ML-r2SCAN+SOC gives Cd(BF$_{4}$)F (C2/c) a SOC-induced spin-splitting parameter α (conduction band) of 0.000 eV Å.
ML-r2SCAN+SOC predicts that C$_{10}$H$_{10}$Br$_{2}$Cu$_{2}$N$_{2}$ (P$\bar{1}$) has a SOC-induced spin-splitting parameter α (conduction band) of 0.000 eV Å.
ML-r2SCAN+SOC gives Ba6TiP12 (P21/c) a SOC-induced spin-splitting parameter α (conduction band) of 0.000 eV Å.
ML-r2SCAN+SOC gives KAtCl$_{6}$ (R$\bar{3}$m) a SOC-induced spin-splitting parameter α (conduction band) of 0.000 eV Å.
ML-r2SCAN+SOC predicts that CdSnF6 (R-3) has a SOC-induced spin-splitting parameter α (conduction band) of 0.000 eV Å.
ML-r2SCAN+SOC predicts that Sr$_{6}$ThO$_{8}$ (Fm$\bar{3}$m) has a SOC-induced spin-splitting parameter α (conduction band) of 0.000 eV Å.
ML-r2SCAN+SOC predicts that Tl2MgF8 (C2/m) has a SOC-induced spin-splitting parameter α (conduction band) of 0.000 eV Å.
ML-r2SCAN+SOC predicts that C$_{11}$H$_{14}$N$_{2}$O$_{2}$ (C2/c) has a SOC-induced spin-splitting parameter α (conduction band) of 0.000 eV Å.